Calculated results with some random noise added

{"compound": "HfZrO4", "space_group": "Pc", "system": "+2 state of Ca(i), ordered ferroelectric", "method": "approximate HSE06", "remark": "r2SCAN's barrier changed by +0.34 eV from the smaller supercell to the larger, so it may not be converged in the cell's size", "migration barrier (along [1 0 0]) [eV]": 2}
{"compound": "monoclinic HfO2", "system": "La_Hf-F_i complex", "method": "approximate HSE06", "remark": "the host may rearrange around La_Hf–F_i(0)", "thermodynamic charge transition level (0/-2) from the valence band [eV]": 2.43}
{"compound": "BN", "space_group": "P63/mmc", "system": "migration of interstitial Ag, hexagonal, charge +1", "method": "approximate HSE06", "rate-limiting migration barrier (within the (0 0 1) plane) [eV]": 0.33}
{"compound": "silicon", "system": "Ge_Si-Cl_i pair", "method": "approximate HSE06", "binding energy, neutral complex from neutral partners [eV]": -0.34}
{"compound": "monoclinic ZrO2", "system": "nearest-neighbour configuration of a single Al atom replacing Zr and the Ta_Zr substitutional defect", "method": "approximate HSE06", "remark": "the host may rearrange around Al_Zr–Ta_Zr(+2)", "thermodynamic charge transition level (+2/+1) from the valence band [eV]": 0.46}
{"compound": "α-Al2O3", "system": "complex of a carbon atom occupying an oxygen site and zirconium at an aluminum site", "method": "approximate HSE06", "remark": "C_O–Zr_Al(+5) may not be converged; the host may rearrange around C_O–Zr_Al(+5); C_O(+4) may not be converged", "defect-pair binding energy for C_O(+4) + Zr_Al(+1) → C_O–Zr_Al(+5) [eV]": -1.23}
{"compound": "4H-SiC", "system": "B on C's site next to Cl on C's site", "method": "approximate HSE06", "transition level above valence band (0/-1) [eV]": 3.41}
{"compound": "rhombohedral perovskite LaAlO3", "system": "F on the O sublattice immediately neighbouring N on the O sublattice", "method": "approximate HSE06", "energy lowering upon pairing, F_O(+1) + N_O(-1) → F_O–N_O(0) [eV]": 0.22}
{"compound": "BeO", "space_group": "P63mc", "system": "mobile interstitial Cr carrying total charge +3, wurtzite, unpaired electrons: 3", "method": "approximate r2SCAN", "migration enthalpy (within the (0 0 1) plane) [eV]": 1.77}
{"compound": "wurtzite GaN", "system": "C at a site normally held by Ga and the S-on-N substitution on neighbouring sites", "method": "approximate HSE06", "equilibrium binding energy at mid-gap [eV]": 0.61}
{"compound": "Cu2O", "space_group": "Pn-3m", "system": "H_i defect paired with the Zn-on-Cu substitution at nearest-neighbour distance", "method": "approximate HSE06", "energy gain upon Zn_Cu(+1) + H_i(0) → Zn_Cu–H_i(+1) [eV]": 0.47}
{"compound": "zinc-blende GaP", "system": "vacancy-mediated Ca_Ga (V_Ga partner) in the -4 charge state", "method": "approximate r2SCAN", "remark": "The guest and the vacancy have formal charges of one sign, so they may repel, and be kept together only by the definition; The r2SCAN search in 216 sites also met a path whose top is at only about 1.9 eV", "migration barrier (in all three dimensions) [eV]": 3.07}
{"compound": "C-type Y2O3", "system": "nearest-neighbor pair of an O_i interstitial and an O interstitial", "method": "approximate HSE06", "binding energy (positive if they attract) (between neutral defects) [eV]": -0.01}
{"compound": "rutile SnO2", "space_group": "P42/mnm", "system": "V_Sn vacancy beside Sb on the Sn site", "method": "approximate HSE06", "remark": "Sb_Sn–v_Sn(+1) can rearrange into a lower defect; the host may rearrange around Sb_Sn–v_Sn(+1); the host may rearrange around Sb_Sn–v_Sn(0); Sb_Sn–v_Sn can rearrange into a lower defect", "charge transition level (+1/0) below the conduction band minimum [eV]": 1.29}
{"compound": "wurtzite AlN", "system": "vacancy left by a missing N atom paired with Zr at a site normally held by Al at nearest-neighbour distance", "method": "approximate HSE06", "binding energy for Zr_Al(+1) + v_N(0) → Zr_Al–v_N(+1) [eV]": 1.31}
{"compound": "rutile GeO2", "system": "single Sb atom replacing Ge immediately neighbouring the V_Ge defect", "method": "approximate HSE06", "remark": "the host may rearrange around Sb_Ge–v_Ge(+3); a lower state of Sb_Ge–v_Ge(+3) may be missing; the host may rearrange around Sb_Ge–v_Ge(+1)", "+3/+1 level, VBM-referenced [eV]": 0.57}
{"compound": "zinc-blende AlAs", "system": "Sn(Al) diffusing via V(Al) carrying total charge -2", "method": "approximate r2SCAN", "hopping barrier for long-range diffusion (in all three dimensions) [eV]": 2.15}
{"compound": "InGaZnO4", "space_group": "P2/m", "system": "nearest-neighbour configuration of the Ga monovacancy and N at a site normally held by O, an ordered alloy", "method": "approximate HSE06", "remark": "the host may rearrange around N_O–v_Ga(+2); the host may rearrange around v_Ga(0); v_Ga can rearrange into a lower defect", "binding energy (Fermi level at mid-gap) [eV]": 4.62}
{"compound": "wurtzite ZnO", "space_group": "P63mc", "system": "complex of Na at a Zn site and a Zn vacancy", "method": "approximate HSE06", "remark": "a level of Na_Zn may be missing", "binding energy evaluated at mid-gap [eV]": -0.04}
{"compound": "β-Ga2O3", "space_group": "C2/m", "system": "In-on-Ga substitution paired with N occupying one O site at nearest-neighbour distance", "method": "approximate HSE06", "binding energy for In_Ga(0) + N_O(0) → In_Ga–N_O(0) [eV]": -0.46}
{"compound": "MgO", "space_group": "Fm-3m", "system": "K interstitial with charge +1, rock-salt", "method": "approximate r2SCAN", "remark": "The lowest form's or the saddle's largest moves, in the smaller cell and then in HSE06, add up to over 0.8 Å, so HSE06's value is less sure", "migration enthalpy (in all three dimensions) [eV]": 1.43}
{"compound": "zinc-blende ZnS", "space_group": "F-43m", "system": "nearest-neighbour configuration of Cl occupying one S site and Ag substituting for Zn", "method": "approximate HSE06", "equilibrium binding energy at the conduction band's bottom [eV]": 0.47}
{"compound": "SiGe, ordered as zinc blende (the real alloy is random)", "system": "B at a site normally held by Si immediately neighbouring the Ge vacancy", "method": "approximate HSE06", "remark": "B_Si–v_Ge(-2) can rearrange into a lower defect; B_Si(-1) can rearrange into a lower defect; v_Ge(-1) can rearrange into a lower defect", "binding energy of the complex formed via B_Si(-1) + v_Ge(-1) → B_Si–v_Ge(-2) [eV]": -0.46}
{"compound": "MoS2", "space_group": "P63/mmc", "system": "0 state of C interstitial, bulk 2H", "method": "approximate r2SCAN", "migration barrier (within the (0 0 1) plane) [eV]": 2.32}
{"compound": "low quartz (SiO2)", "system": "nearest-neighbour pair of the C-on-Si substitution and a single Zr atom replacing Si", "method": "approximate HSE06", "0/-1 ionization level above the VBM [eV]": 6.24}
{"compound": "CuAu-type InGaAs2", "system": "nearest-neighbor pair of a vacant gallium site and beryllium replacing a gallium atom, an ordered alloy", "method": "approximate HSE06", "remark": "Be_Ga–v_Ga(0) can rearrange into a lower defect; the host may rearrange around Be_Ga–v_Ga(0); Be_Ga–v_Ga(-1) can rearrange into a lower defect; Be_Ga–v_Ga can rearrange into a lower defect", "0/-1 thermodynamic level (from VBM) [eV]": -0.53}
{"compound": "C", "space_group": "Fd-3m", "system": "first-neighbour pair formed by one Be atom in place of a host C atom and substitutional As on the C site", "method": "approximate HSE06", "neutral binding energy [eV]": 6.09}
{"compound": "β-Si3N4", "system": "vacancy on the silicon site", "method": "approximate HSE06", "remark": "v_Si can rearrange into a lower defect", "energy of the 0/-1 transition above the valence band top [eV]": 1.74}
{"compound": "hexagonal La2O3", "system": "Sc_La-V_La pair [-3]", "method": "approximate HSE06", "migration barrier (within the (0 0 1) plane) [eV]": 1.34}
{"compound": "fcc Al", "system": "substitutional Zn on the Al sublattice diffusing with a Al vacancy", "method": "approximate r2SCAN", "migration barrier (in all three dimensions) [eV]": 0.94}
{"compound": "zinc-blende CdTe", "system": "Cl atom occupying a Te site next to the Te vacancy", "method": "approximate HSE06", "binding energy (attraction positive) for Cl_Te(+1) + v_Te(+2) → Cl_Te–v_Te(+3) [eV]": 0.03}